Estimates from a network trained on simulations (not calculations)

CsH2N3O9 (P1) by ML-hybrid DFT (HSE06) => estimated band gap 5.07 eV